Estimates from a network trained on simulations (not first-principles results):

compound; symmetry; method; bulk modulus [GPa]
ZnCo4HgO9; P1; ML-r²SCAN+U; 98
LiPrGa2Al2; Fm-3m; ML-DFT-r2SCAN; 66
NaLi3ScC18As; P3m1; ML-DFT-r2SCAN; 117
Tb2Mg3Ni2; Cmmm; ML-DFT-r2SCAN; 54
Ba3Rh4Al; R-3m; ML-DFT-r2SCAN; 52
SrIr5Zn7; Imm2; ML-DFT-r2SCAN; 153
Y6AgIn5; Pmma; ML-DFT-r2SCAN; 63
Ag7Sn2Se2; Imm2; ML-DFT-r2SCAN; 68
Ba3CaZnO5; Cm; ML-DFT-r2SCAN; 79
CrRuSi; P-62m; ML-DFT-r2SCAN; 196
CaCo3Ga2; P6/mmm; ML-DFT-r2SCAN; 108
CoScCrO4; P4122; ML-DFT-r2SCAN; 183